Estimated by a model fitted to DFT

[ML-HSE06] monoclinic HfO2 (space group P21/c), nearest-neighbor pair of a F interstitial and a B atom occupying a Hf site: defect-pair binding energy for B_Hf(0) + F_i(0) → B_Hf–F_i(0) = 1.84 eV
[ML-predicted HSE06] α-Al2O3, nearest-neighbour pair of Be occupying one Al site and B on the Al sublattice: neutral-state association energy = 0.67 eV